Neural-network predictions for real and hypothetical materials.

Ba2TiO4 [P21/c], F on O's site; ML-HSE06 hybrid DFT (remark: further charges may be stable); E_CBM - E(1+/0) 1.3 eV
BeMgSi2As4 [I-4], As vacancy defect; ML-r²SCAN with HSE06 band edges (remark: further charges may be stable); E_CBM - E(1+/0) 1.1 eV
Ta2BaAl2S5 [Cm], K incorporated on the Ba sublattice; ML-HSE06 hybrid DFT (remark: further charges may be stable); E_CBM - E(1+/0) 1.2 eV
SrSc2S4 [Pnma], Cl on S's site; ML-HSE06 hybrid DFT (remark: further charges may be stable); E_CBM - E(1+/0) 0.0 eV
Y3CuSiSe7 [P63], Mg incorporated on the Cu sublattice; ML-r²SCAN with HSE06 band edges (remark: further charges may be stable); E_CBM - E(1+/0) 0.0 eV
Ca4Nb2O9 [P21/c], O vacancy defect; ML-DD-RSH-CAM (remark: further charges may be stable); E_CBM - E(1+/0) 1.1 eV
Hg4BeS5 [I-4], native S interstitial; ML-r²SCAN with HSE06 band edges (remark: further charges may be stable); E_CBM - E(1+/0) 0.4 eV
Cu3VTe4 [P-43m], native Cu interstitial; ML-HSE06 hybrid DFT (remark: further charges may be stable); E_CBM - E(1+/0) 0.4 eV